Surrogate-model predictions

At the estimated r2SCAN+rVV10 level, NbP(101)/MgF2(110) (remark: this method failed a lab check: work of separation) shows a work of separation of 0.45 J/m².
According to estimated r2SCAN+rVV10, I4/mcm BaTe2(101) on P63mc BeO(10-10) has a work of separation of 0.44 J/m².
At the estimated r2SCAN+rVV10 level, PrAlO3(01-12)/WO3(001) shows a work of separation of 1.84 J/m².
According to estimated r2SCAN+rVV10, Pnma MoGe2(001) on P21/m MoTe2(001) has a work of separation of 1.37 J/m².
According to estimated r2SCAN+rVV10, Al(111) on LaAlO3(10−10) (rhombohedral perovskite structure) (remark: this method failed a lab check: a work of adhesion's change between two substrates) has a work of separation of 1.05 J/m².
At the estimated r2SCAN+rVV10 level, Fm-3m Ag(100) on Fm-3m Rb2PtCl6(111) (remark: this method failed a lab check: work of separation) shows a work of separation of 0.63 J/m².
At the estimated r2SCAN+rVV10 level, CoSi(110)/monoclinic HfO2(11-1) (remark: this method failed a lab check: work of separation) shows a work of separation of 1.02 J/m².
At the estimated r2SCAN+rVV10 level, Ta2Se3(10-1)/Os(0001) shows a work of separation of 1.61 J/m².
According to estimated r2SCAN+rVV10, Li3NbO4(100)/SiSe2(010) has a work of separation of 0.28 J/m².
At the estimated r2SCAN+rVV10 level, BP(110)/SmSI(0001) shows a work of separation of 0.17 J/m².
According to estimated r2SCAN+rVV10, LaOF(100)/AlF3(10-14) has a work of separation of 0.84 J/m².
According to estimated r2SCAN+rVV10, MoGe2(001)/Pd(111) has a work of separation of 3.85 J/m².
According to estimated r2SCAN+rVV10, I4/mmm NbPd3(112) on P63/mmc Tl(10-10) has a work of separation of 1.96 J/m².
At the estimated r2SCAN+rVV10 level, FePd(101)/Y2C(0001) shows a work of separation of 3.18 J/m².
At the estimated r2SCAN+rVV10 level, hexagonal NbN(10-10)/Na(100) shows a work of separation of 1.27 J/m².
According to estimated r2SCAN+rVV10, ErMg(111)/hexagonal GaN(10-10) (remark: this method failed a lab check: work of separation) has a work of separation of 2.82 J/m².
According to estimated r2SCAN+rVV10, CsCuO(010)/V2O5(001) has a work of separation of 1 J/m².
According to estimated r2SCAN+rVV10, Fd-3m Bi2Sn2O7(110) on Fm-3m CaF2(110) has a work of separation of 0.78 J/m².
According to estimated r2SCAN+rVV10, Tm(0001)/bcc W(100) has a work of separation of 3.91 J/m².
At the estimated r2SCAN+rVV10 level, Hf2Ge(211)/HoMg(100) shows a work of separation of 2.57 J/m².
According to estimated r2SCAN+rVV10, YP(100)/LaZn(100) has a work of separation of 1.37 J/m².
At the estimated r2SCAN+rVV10 level, Pd2Si(0001)/TaIrTe4(001) shows a work of separation of 1.21 J/m².
At the estimated r2SCAN+rVV10 level, R-3m NaYS2(10-14) on P-43m Cu3NbS4(100) shows a work of separation of 0.95 J/m².
According to estimated r2SCAN+rVV10, P63/mmc Tb(10-10) on Fm-3m RbI(100) (remark: this method failed a lab check: work of separation) has a work of separation of 0.25 J/m².